Estimates, from a fitted model

# ML-estimated bandgap [electron-volts]
CaGeN2 | 3.7
BaVPb2O6 | 2.9
Bi2Te0.41Se2.59 | 0.30
Fe2TeO5 | 2.3
Er0.25In3.75Se3 | 0.8
Cs1.6Rb0.4ZrCl4Br2 | 3.9
Ag1.7Na0.3HgSe2O6 | 3.0
Zn1.58Cd1.42P2 | 1.0
Ga0.85In0.15N | 2.8
Zn6S5F2 | 2.9
Hg5In0.6Al1.4Te8 | 0.8
GaO6SbBa2 | 3.0
Rb4VAgSe4S | 1.6
Hg7GeTe5Br | 0.8
Ca2.4Ni0.6SO6 | 4.5
Sn2BiSe0.5I3O1.5 | 1.4
NdCoTeO | 0.9
MoC3S2N7O | 2.7
FeZnAlO4 | 2.4
Al0.1Ga0.9N | 3.5
LiEu6Ga3O14 | 3.3
Eu2Sn3AsS4Cl7 | 2.1
Fe(BrO3)3 | 2.5
CdAgPS4 | 2.7